# Neural-network predictions for possibly hypothetical materials

ML-r2SCAN+rVV10 with HSE06 band edges run on Bi(0001)/cubic ZrO2(111), coincidence cell 2 (remark: this method failed a lab check) finished: n-type Schottky barrier = 1.14 eV
ML-r2SCAN+rVV10 with HSE06 band edges run on Ru(0001)/BP(110), coincidence cell 2 (remark: this method failed a lab check) finished: n-type Schottky barrier = 1.18 eV
ML-r2SCAN+rVV10 with HSE06 band edges run on Cu2GeTe3(010)/Zr2N2S(0001) (remark: this method failed a lab check) finished: n-type Schottky barrier = 0.11 eV
ML-r2SCAN+rVV10 with HSE06 band edges run on Co2MnSi(110)/monoclinic Ga2O3(100) (remark: this method failed a lab check) finished: n-type Schottky barrier = 0.33 eV
ML-r2SCAN+rVV10 with HSE06 band edges run on Au(100)/CaO(100), coincidence cell 2 (remark: this method failed a lab check) finished: n-type Schottky barrier = 3.41 eV
ML-r2SCAN+rVV10 with HSE06 band edges run on LaGa2(0001)/BaMgF4(010), coincidence cell 2 (remark: this method failed a lab check) finished: n-type Schottky barrier = 1.32 eV
ML-r2SCAN+rVV10 with HSE06 band edges run on ScSb(100)/LiF(100) (remark: this method failed a lab check) finished: n-type Schottky barrier = 5.02 eV
ML-r2SCAN+rVV10 with HSE06 band edges run on TiAl(110)/LaFeO3(100) (remark: this method failed a lab check) finished: n-type Schottky barrier = 1.02 eV
ML-r2SCAN+rVV10 with HSE06 band edges run on Pm-3n V3Si(100) on Cm AlGa3N4(010) [wurtzite (11-20)] (remark: this method failed a lab check) finished: n-type Schottky barrier = 1.29 eV
ML-r2SCAN+rVV10 with HSE06 band edges run on Pm-3m FeNi3(100) on Pnnm PtO2(010) (remark: this method failed a lab check) finished: n-type Schottky barrier = 1.00 eV
ML-r2SCAN+rVV10 with HSE06 band edges run on Cu2GeTe3(101)/BaZrO3(110), coincidence cell 2 (remark: this method failed a lab check) finished: n-type Schottky barrier = 1.25 eV
ML-r2SCAN+rVV10 with HSE06 band edges run on CrO2(110)/AlInAs2(112) [zincblende (110)] (remark: this method failed a lab check) finished: n-type Schottky barrier = 1.16 eV
ML-r2SCAN+rVV10 with HSE06 band edges run on TbTe(100)/PtP2(100) (remark: this method failed a lab check; 4f levels left out) finished: n-type Schottky barrier = 1.03 eV
ML-r2SCAN+rVV10 with HSE06 band edges run on TiTe2(0001)/BaAu2O4(110) (remark: this method failed a lab check) finished: n-type Schottky barrier = 1.31 eV
ML-r2SCAN+rVV10 with HSE06 band edges run on Ag3Sn(001)/cubic GaN(110) (remark: this method failed a lab check) finished: n-type Schottky barrier = 0.99 eV
ML-r2SCAN+rVV10 with HSE06 band edges run on Ag2F(01-11)/Zr3GeO8(101) (remark: this method failed a lab check) finished: n-type Schottky barrier = 2.95 eV
ML-r2SCAN+rVV10 with HSE06 band edges run on P4/mmm MnPt(001) on P4mm BaTiO3(100), fit 2 (remark: this method failed a lab check) finished: n-type Schottky barrier = 0.17 eV
ML-r2SCAN+rVV10 with HSE06 band edges run on Pm-3m TbHg(110) on R-3m Bi2GeTe4(0001) (remark: this method failed a lab check; 4f levels left out) finished: n-type Schottky barrier = -0.42 eV
ML-r2SCAN+rVV10 with HSE06 band edges run on P4/mbm YB4(001) on P63/m Ba4Ta2O9(0001) (remark: this method failed a lab check) finished: n-type Schottky barrier = 1.67 eV
ML-r2SCAN+rVV10 with HSE06 band edges run on PrHg(100)/LaRhO3(110) (remark: this method failed a lab check; 4f levels left out) finished: n-type Schottky barrier = 0.55 eV
ML-r2SCAN+rVV10 with HSE06 band edges run on Pm-3m ScPt(110) on F-43m BAs(110) (remark: this method failed a lab check) finished: n-type Schottky barrier = 1.36 eV
ML-r2SCAN+rVV10 with HSE06 band edges run on I4/mcm CuAl2(110) on Pn-3m Cu2O(111) (remark: this method failed a lab check) finished: n-type Schottky barrier = 0.73 eV
ML-r2SCAN+rVV10 with HSE06 band edges run on Au(100)/RbAlF4(001) (remark: this method failed a lab check) finished: n-type Schottky barrier = 5.58 eV
ML-r2SCAN+rVV10 with HSE06 band edges run on RuB2(001)/rhombohedral Ga2O3(0001) (remark: this method failed a lab check) finished: n-type Schottky barrier = 1.09 eV